{"compound": "Na2TlIrCl6", "space_group": "Fm-3m", "method": "ML-r2SCAN+rVV10", "hole effective mass [m_e]": 3.7}
{"compound": "cubic AuSbF₆", "space_group": "Fm3̄m", "method": "ML-r2SCAN meta-GGA", "hole effective mass [m_e]": 3.7}
{"compound": "orthorhombic PbYCuSe₃", "space_group": "Cmcm", "method": "ML-r2SCAN meta-GGA", "hole effective mass [m_e]": 0.97}
{"compound": "rhombohedral SnTe₂O₆", "space_group": "R3̄m", "method": "ML-r2SCAN meta-GGA", "hole effective mass [m_e]": 4.7}
{"compound": "orthorhombic Cu₃ZnO₄", "space_group": "C222", "method": "ML-r2SCAN meta-GGA", "hole effective mass [m_e]": 2.18}
{"compound": "cubic ZrPtGe", "space_group": "F4̄3m", "method": "ML-r2SCAN meta-GGA", "hole effective mass [m_e]": 0.78}
{"compound": "NaAlSnP2", "space_group": "R3m", "method": "ML-r2SCAN+rVV10", "hole effective mass [m_e]": 0.52}
{"compound": "orthorhombic LaTaON₂", "space_group": "Pna2₁", "method": "ML-r2SCAN meta-GGA", "hole effective mass [m_e]": 1.40}
{"compound": "monoclinic Na₂MgMn₂O₆", "space_group": "C2/m", "method": "ML-r2SCAN+U", "hole effective mass [m_e]": 4.6}
{"compound": "tetragonal Na₇Ga₃P₂S₁₂", "space_group": "I4̄", "method": "ML-r2SCAN meta-GGA", "hole effective mass [m_e]": 3.5}
{"compound": "rhombohedral Rb₃K₃CaBr₈", "space_group": "R3̄m", "method": "ML-r2SCAN+rVV10", "hole effective mass [m_e]": 6.3}
{"compound": "tetragonal Li₂HgTiS₄", "space_group": "I4̄2m", "method": "ML-r2SCAN meta-GGA", "hole effective mass [m_e]": 1.34}
{"compound": "tetragonal NaBeN", "space_group": "I4̄2m", "method": "ML-HSE06 with spin-orbit coupling where it matters, averaged at 300 K, over all directions", "HSE06 mean hole effective mass mh* [m_e]": 1.98}
{"compound": "monoclinic Cs₄Ge(P₂S₆)₂", "space_group": "C2/c", "method": "ML-r2SCAN+rVV10", "hole effective mass [m_e]": 5.9}
{"compound": "monoclinic TlAu(IO₃)₄", "space_group": "P2/m", "method": "ML-r2SCAN meta-GGA", "hole effective mass [m_e]": 4.7}
{"compound": "monoclinic C₇H₇Cl₂N", "space_group": "P2₁/c", "method": "ML-r2SCAN+rVV10", "hole effective mass [m_e]": 6.2}
{"compound": "triclinic TlTcHBr₆", "space_group": "P1", "method": "ML-r2SCAN+rVV10", "hole effective mass [m_e]": 4.0}
{"compound": "tetragonal Mn₂TiO₄", "space_group": "I4/mmm", "method": "ML-r2SCAN+U", "hole effective mass [m_e]": 1.90}
{"compound": "triclinic Mg₃V₆Zn₁₇W₃O₄₄", "space_group": "P1̄", "method": "ML-r2SCAN meta-GGA", "hole effective mass [m_e]": 6.9}
{"compound": "tetragonal Ba₂SnVO₆", "space_group": "I4/mmm", "method": "ML-r2SCAN+U", "hole effective mass [m_e]": 7.6}
{"compound": "monoclinic SrGa₂Br₈", "space_group": "C2/m", "method": "ML-r2SCAN+rVV10", "hole effective mass [m_e]": 3.6}
{"compound": "orthorhombic Y₃AlSe₆", "space_group": "Cmc2₁", "method": "ML-r2SCAN+rVV10", "hole effective mass [m_e]": 0.80}
{"compound": "tetragonal Ag₃CrF₆", "space_group": "P4/mnc", "method": "ML-r2SCAN+U", "hole effective mass [m_e]": 7.4}
{"compound": "NaCuBi2O2Se2", "space_group": "P-4m2", "method": "ML-r2SCAN meta-GGA", "hole effective mass [m_e]": 1.12}
{"compound": "KNbBr6", "space_group": "F-43m", "method": "ML-r2SCAN+rVV10", "hole effective mass [m_e]": 1.52}
{"compound": "orthorhombic MgZnOSe", "space_group": "Pca2₁", "method": "ML-r2SCAN meta-GGA", "hole effective mass [m_e]": 1.15}
{"compound": "RbLiUSe3", "space_group": "Cmcm", "method": "ML-r2SCAN+rVV10", "hole effective mass [m_e]": 5.7}
{"compound": "orthorhombic RbNaCo₂As₄O₁₄", "space_group": "Fdd2", "method": "ML-r2SCAN meta-GGA", "hole effective mass [m_e]": 11.8}
{"compound": "trigonal Cs₂U(PO₄)₂", "space_group": "P3̄m1", "method": "ML-r2SCAN+U", "hole effective mass [m_e]": 18.9}
{"compound": "Na2UZrO6", "space_group": "I41/acd", "method": "ML-r2SCAN meta-GGA", "hole effective mass [m_e]": 2.49}
{"compound": "monoclinic Li₂AlRhO₄", "space_group": "C2/m", "method": "ML-r2SCAN meta-GGA", "hole effective mass [m_e]": 3.7}
{"compound": "monoclinic SrCaLa₂Sc₂Se₈", "space_group": "P2₁/m", "method": "ML-r2SCAN+rVV10", "hole effective mass [m_e]": 0.69}